Estimates, from a fitted model

Table. ML-estimated formation enthalpy [eV/atom].
OsN (Fm-3m) 0.24
Nb3As2 -0.65
magnesium arsenate -2.39
InSCl -1.04
Co0.891V0.099O -1.44
K4CdC2SeO10 -1.71
Cr3O8 (Amm2, no. 38) -1.64
HfLi2 0.05
Ho2ZrAs2O10 -2.90
Ti0.4Ru0.6Se2 -0.77
Rb2Tl2ZrO4 -1.97
Ti5P3 (I4/mcm, no. 140) -1.21
(NH4)2CuI4 (Cmce) -0.37
strontium hexafluorosilicate -3.81
Ba3CuTa2O9 -3.04
BiF4Bi3 -1.38